Surrogate-model predictions

ML-predicted r²SCAN+rVV10 gives P63/mmc Ti(10-10) on R-3m RbTmO2(10-14) (remark: this method failed a lab check: work of separation) a separation work of 1.75 J/m^2.
ML-predicted r²SCAN+rVV10 gives MnIr(112) (P4/mmm)/LiCl(100) (Fm-3m) (remark: this method failed a lab check: work of separation) a separation work of 0.59 J/m^2.
ML-predicted r²SCAN+rVV10 predicts that RuB2(110) (Pmmn)/Ni3S2(10-11) (R32) has a separation work of 2.03 J/m^2.
ML-predicted r²SCAN+rVV10 predicts that MnO2(110) (P42/mnm)/KCl(110) (Fm-3m) has a separation work of 0.63 J/m^2.
ML-predicted r²SCAN+rVV10 predicts that ZnS(100) (F-43m)/BaF2(111) (Fm-3m) has a separation work of 0.53 J/m^2.
ML-predicted r²SCAN+rVV10 predicts that BaPdS2(110) (Cmcm)/MgB4(001) (Pnma) has a separation work of 0.93 J/m^2.
ML-predicted r²SCAN+rVV10 gives TiRu(110) (Pm-3m)/SnF3(110) (Fm-3m) (remark: this method failed a lab check: work of separation) a separation work of 2.55 J/m^2.
ML-predicted r²SCAN+rVV10 gives TiAlN2(001) (P4/mmm) [rock salt (100)]/TlInSe2(211) (I4/mcm) (remark: this method failed a lab check: work of separation) a separation work of 1.04 J/m^2.
ML-predicted r²SCAN+rVV10 gives Ti2Se(100) (Pnnm)/V3Sb(100) (Pm-3n) a separation work of 3.24 J/m^2.
ML-predicted r²SCAN+rVV10 predicts that BaF2(110) (Fm-3m)/AgInSe2(101) (I-42d) has a separation work of 0.45 J/m^2.
ML-predicted r²SCAN+rVV10 predicts that Si(111) (Fd-3m)/Ag2BaGeS4(100) (I-42m) has a separation work of 1.52 J/m^2.
ML-predicted r²SCAN+rVV10 gives YGe(010) (Cmcm)/Ni2In3(01-11) (P-3m1) a separation work of 1.82 J/m^2.